triclinic Ca16TiSn15O48 (010) (#2) | ML-r2SCAN | IP: 5.76 eV
rhombohedral Ac2BiTe2PO5 (10-11) (#160) | ML-r2SCAN+rVV10 | IP: 4.39 eV
triclinic Li2Y10PuAs3S22 (001) (#2) | ML-r2SCAN | IP: 4.99 eV
monoclinic Be2SnO4 (100) (#14) | ML-r2SCAN | IP: 7.07 eV
hexagonal Li18BeZn2O12 (10-10) (#187) | ML-r2SCAN+rVV10 | IP: 3.73 eV
LiGa3As2S2 (P-4m2), (001) surface | ML-r2SCAN | IP: 3.98 eV
K2ZnF4 (Pbam), (111) surface | ML-r2SCAN | IP: 6.08 eV
K16Fe4Te9Se3 (C2/c), (110) surface | ML-r2SCAN+rVV10 | IP: 2.91 eV
orthorhombic Cd2SiGeN4 (010) (#31) | ML-r2SCAN | IP: 4.48 eV
rhombohedral ZnGaAsS (11-20) (#160) | ML-r2SCAN+rVV10 | IP: 5.54 eV
K2Zn(PO4)(OH) (P21/c), (100) surface | ML-r2SCAN | IP: 5.23 eV
La2GeS2O3 (C2/c), (20-1) surface | ML-r2SCAN+rVV10 | IP: 5.65 eV
ZrScIrO5 (P-1), (11-1) surface | ML-r2SCAN+rVV10 | IP: 4.93 eV
CdMgRu2O6 (C2/c), (110) surface | ML-r2SCAN | IP: 5.08 eV
Al2Se3 (P21/c), (100) surface | ML-r2SCAN | IP: 6.37 eV
monoclinic MgAuF5 (010) (#14) | ML-r2SCAN+rVV10 | IP: 9.06 eV
monoclinic NaGeSbO5 (110) (#15) | ML-r2SCAN+rVV10 | IP: 6.87 eV
monoclinic K2V2SO5 (20-1) (#12) | ML-r2SCAN | IP: 4.95 eV
monoclinic PrRuO4 (010) (#14) | ML-r2SCAN (remark: 4f levels left out) | IP: 5.25 eV
orthorhombic uranium(VI) oxide (100) (#62) | ML-r2SCAN+D4 | IP: 7.83 eV
thiospinel FeRh2S4 (100) | ML-r2SCAN+rVV10 | IP: 5.39 eV
tetragonal SiB24C (103) (#97) | ML-r2SCAN | IP: 4.95 eV
tetragonal Zn2InAsN4 (101) (#82) | ML-r2SCAN | IP: 5.23 eV
trigonal PbCa2I2 (0001) (#164) | ML-r2SCAN+rVV10 | IP: 4.48 eV
trirutile-type magnesium tantalate (310) | ML-r2SCAN+U | IP: 7.71 eV
cubic rubidium tungstate (111) (#227) | ML-r2SCAN | IP: 4.99 eV
orthorhombic Al2BaO4 (100) (#40) | ML-r2SCAN | IP: 4.99 eV
monoclinic CuNbLaO5 (012) (#14) | ML-r2SCAN+rVV10 | IP: 5.82 eV
monoclinic BaSr2(BO3)2 (001) (#12) | ML-r2SCAN | IP: 3.75 eV
rhombohedral NGO (11-20) (#167) | ML-r2SCAN (remark: 4f levels left out) | IP: 6.63 eV
orthorhombic GeRuSe (230) (#31) | ML-r2SCAN+rVV10 | IP: 4.94 eV
orthorhombic K5AuO2Br2 (100) (#55) | ML-r2SCAN+U | IP: 3.27 eV